At the ML-r2SCAN+rVV10 level, double-layer U4Ni2PdSe12 (remark: this method failed a lab check) shows an ideal work of separation of 0.37 J m⁻².